ML-r2SCAN predicts that hafnium dissolved at low concentration in bcc Co has a ΔH_sol (elemental solute reference) of -0.24 eV.
ML-r²SCAN+rVV10 predicts that the (11-20) surface of HgZnSSe (space group R3m) has an ionization potential of 5.80 eV.
ML-r²SCAN+rVV10 gives C2/m TiO(001) on Fm-3m CdO(100) (remark: this method failed a lab check) a work per unit area to separate the interface into two free surfaces of 2.79 J/m².
ML-r2SCAN gives rhombohedral YRh4Zn3 (space group #166) a Drude plasma energy ħΩ_p of 4.63 eV.
ML-r2SCAN gives amorphous TiBP (atomic ratio Ti:B:P = 10:23:67) (remark: a learned potential made the glass) a ρ of 3.59 g/cm3.
ML-r²SCAN+rVV10 with HSE06 band edges gives P4/nmm LaOBr(001) on R-3 MgPdF6(0001) a valence band offset (film relative to the substrate) of 3.03 eV.
ML-r²SCAN+rVV10 with HSE06 band edges predicts that B1 CdO (100)/zinc-blende AgI (110) has a valence band offset (film relative to the substrate) of -0.48 eV.
ML-r2SCAN predicts that amorphous CrBaC (atomic ratio Cr:Ba:C = 74:24:2) (remark: a learned potential made the glass) has a formation energy per atom (E_form) of 0.39 eV atom⁻¹.
ML-r2SCAN gives amorphous Hf53La26Zr21 oxide (remark: a learned potential made the glass) a total dielectric constant (electronic + ionic) of 21.8.
ML-r2SCAN gives a monoclinic MnFe2Te6Mo4(001) slab (space group #12) a surface energy of 0.19 J/m².
ML-r²SCAN+rVV10 predicts that amorphous Al38.3Ta1.2O60.5 (remark: a learned potential made the glass) has a Young's modulus E of 163 GPa.
ML-HSE06 predicts that a hexagonal Bi2O3(11-28) slab (space group #194) (from the bulk band edges) has an ionization potential of 5.42 eV.
ML-RPBE gives the (311) surface of Mn2Si2Ni6O13 (space group Fm-3m) an E_ads(C) from RPBE of 2.96 eV.
ML-r²SCAN+rVV10 with HSE06 band edges gives a monoclinic ZrTe3 (001)/rhombohedral AgScO2 (0001) Schottky contact (remark: this method failed a lab check) an electron Schottky barrier of 3.10 eV.
ML-r2SCAN gives the neutral V_S defect in monoclinic Y4As2S3 (space group #12) (S-rich) an E_form of 4.61 eV.
ML-r²SCAN+rVV10 predicts that Cu3Au-type VIr3 (110) grown on CuAu-I-type MnPt (101) (remark: this method failed a lab check) has a work per unit area to separate the interface into two free surfaces of 4.30 J/m².
ML-r2SCAN predicts that a monoclinic Na2LiRhO4(102) slab (space group #10) has a surface energy of 0.77 J/m².
ML-r²SCAN+rVV10 predicts that 2L-CuC2NH2Br (remark: this method failed a lab check) has an energy per unit area required to separate the layers of 0.269 J/m².
ML-r2SCAN predicts that orthorhombic PdPtIr (space group #19) has a K0 of 270 GPa.
ML-HSE06 + SOC gives the In0.1875Al0.0625Ga0.75As/HgMgS (Hg content 12.5%) heterojunction, strained to GaAs (001) (remark: this method failed a lab check) a valence band offset (first layer relative to the second layer) of 2.11 eV.
ML-r²SCAN+U+rVV10 predicts that monoclinic MgAu2F8 (space group #5) has an estimated energy gap of 2.60 eV.
ML-r2SCAN gives monoclinic PaO(AsO4) (space group #15) an optical permittivity ε_opt of 3.41.
ML-r²SCAN+rVV10 gives amorphous Hf25.9Si7.9Mg5.4Al2.5O21N37.3 (remark: a learned potential made the glass) a Young's modulus E of 164 GPa.
an ML model of a learned potential predicts that amorphous AsTeSe (atomic ratio As:Te:Se = 59:15:26) has a ρ of 4.64 g/cm3.